Learned estimates of DFT results for possibly hypothetical materials (not simulated directly).

compound; symmetry; theory; energy separation between the two highest valence bands [eV]
RbV3O8; No. 11; ML-r2SCAN+rVV10; 0.004
Rb2SiTe2S; No. 12; ML-r2SCAN+rVV10; 0.054
Li3H5Se4O16; P-1; ML-r2SCAN; 0.007
Dy4SnMoSe2O12; C2; ML-r2SCAN; 0.238
K2LiPS4; No. 121; ML-r2SCAN+rVV10; 0.074
Cs4BeZnH8; No. 2; ML-r2SCAN; 0.065
Si4Pb(PO4)6; No. 146; ML-r2SCAN+U; 0.016
Cs4K2Ti2SnO9; No. 65; ML-r2SCAN; 0.001
C4H2Cl2N2O; No. 14; ML-r2SCAN+rVV10; 0.001
Ca4Ga6O12S; No. 217; ML-r2SCAN; 0.000
Na4Ce3In2Br9; No. 160; ML-r2SCAN+rVV10; 0.044
C15H10N2O; No. 2; ML-r2SCAN+rVV10; 0.084
Sn3Ir2S3; No. 148; ML-r2SCAN+rVV10; 0.857
Li4IrTcO6; No. 5; ML-r2SCAN; 0.124
Sr2YAsO6; No. 148; ML-r2SCAN; 0.008
SrRuF6; R-3m; ML-r2SCAN; 0.802
CsYI4; P21/c; ML-r2SCAN+rVV10; 0.000
KCaScF6; No. 163; ML-r2SCAN+rVV10; 0.000
MgAl10O16; No. 160; ML-r2SCAN+rVV10; 0.008
BaAg2HfF8; No. 143; ML-r2SCAN; 0.000
Cd2OF2; Ibca; ML-r2SCAN; 0.114
Cs2K4Sn2GeBr18; No. 128; ML-r2SCAN+rVV10; 0.003
Rb2Ba4AgAsSe3S5; No. 2; ML-r2SCAN+rVV10; 0.047
CdPdO3; No. 31; ML-r2SCAN; 0.052
Sr2BePN; No. 123; ML-r2SCAN+rVV10; 0.097
K2CaSi4O10; No. 52; ML-r2SCAN; 0.000
Ga2MoO4(CO3)2; No. 62; ML-r2SCAN; 0.000
Ba2S3; No. 8; ML-r2SCAN+rVV10; 0.275
TlAgBeF4; No. 11; ML-r2SCAN; 0.016
C5H9SeOP; No. 14; ML-r2SCAN+rVV10; 0.001
CaSbO2Br; No. 63; ML-r2SCAN; 0.668
C2H3TlN10Se3; P21/c; ML-r2SCAN+rVV10; 0.000